Estimates, from a fitted model

For each compound: ML-estimated room-temperature thermal conductivity [W/(m K)]; ML-estimated formation enthalpy [eV/atom]; ML-estimated bulk modulus K [gigapascals]
LaSBr, 1.09 -2.5 48.1
Cu₃NbS₂.₈₈Se₁.₁₂, 2.94 -0.68 43.6
Na3Sr4Co2N5, 2.27 -0.55 59
H₂AgAsF₂, 0.92 -0.9 22.4
CsK₂Ge₃Ta₄ClO₁₄, 1.26 -2.5 71
EuTl4I6, 0.370 -1.0 16.8
cubic HfAs₃ (hafnium arsenide) (Im3̄), 6.6 -0.64 106
Cd2O, 13.5 -0.73 71
Hg₀.₅₇Zn₀.₄₃S (mercury zinc sulfide), 1.12 -0.55 64
Sc₂Ge₂O₇, 7.2 -2.9 159
RuSi₂ (ruthenium silicide), 16.8 -0.50 199
BrCl, 1.24 -0.12 7.5
InO₃Sc, 13.5 -2.9 181
TiCoAs (titanium cobalt arsenide), 10.1 -0.8 170
Co₁.₉₈PRu₀.₀₂, 4.50 -0.50 205
NdAsF₈, 1.43 -3.1 28.9